| Compound | Symmetry | Method | Static k value |
|---|---|---|---|
| NaGeSiN3 | Cc | ML-r2SCAN and r2SCAN+rVV10 | 8.5 |
| SnZnRb$_2$Te$_4$ | C2/c | ML-r2SCANh | 10.0 |